Machine-learning estimates

V2ReSe3S3 (#193) by ML-r²SCAN+rVV10 -> density of states at the Fermi energy 0.135 per eV per atom
La4Pr2ScInN2 (#160) by ML-r²SCAN+rVV10 -> density of states at the Fermi energy 0.68 per eV per atom
YCuB (#187) by ML-DFT (r2SCAN) -> density of states at the Fermi energy 0.539 per eV per atom
YScMo2C3 (Cm) by ML-DFT (r2SCAN) -> density of states at the Fermi energy 0.293 per eV per atom